Estimated by a model fitted to DFT

estimated HSE06 predicts that K at an interstitial site adjacent to F at an interstitial site in α-quartz SiO2 (space group P3221) (remark: shallow levels aren't counted) has an energy of the +1/0 transition above the valence band top of 0.93 eV.

surrogate HSE06 gives Ge on C's site next to interstitial Ni in diamond (remark: shallow levels aren't counted) a 0/-1 charge-state transition energy above the VBM of 4.25 eV.

ML-estimated HSE06 predicts that the Sb_Zr substitutional defect in the first coordination shell of the Si_Hf substitutional defect in Hf0.5Zr0.5O2 in hafnia's polar orthorhombic form, with Hf and Zr in alternate (001) planes (remark: shallow levels aren't counted) has a +2/+1 ionization level above the VBM of 0.78 eV.

ML-HSE06 predicts that the Ba_Cu-N_i complex in cuprite Cu2O (remark: shallow levels aren't counted) has a E(+1/0) − E_VBM of 0.38 eV.